Estimates, from a fitted model

For each compound: ML-estimated thermal conductivity [W/mK]; ML-estimated highest phonon frequency [THz]; ML-estimated Youngs modulus [GPa]
HoGaO3 = 6.7 21 231
BaFPbBiS3 = 0.71 9.8 56
NbTl3Se4 = 0.347 8.5 22.1
Na2.85Li0.15Sb = 1.44 7.8 32.3
Be3As2 = 16.2 18 130
Zn2Bi2Se5 = 0.87 6.5 49.1
Eu3As6O6N8 = 5.2 29 95
K2Mn3O7 = 3.77 21 99
CaNd2MnO5 = 2.31 19 160
BaPr2Se5Zn = 0.76 7.3 71
NaHgBi = 5.00 4.2 26.7
KScBi4Ru4S16 = 1.16 12 62
NiSiO3 = 7.1 30 200
PdCoSn = 18.0 6.9 140
Eu2As2O5 [#4] = 2.47 21 77
Cd0.71Sr0.29F2 = 1.82 11 78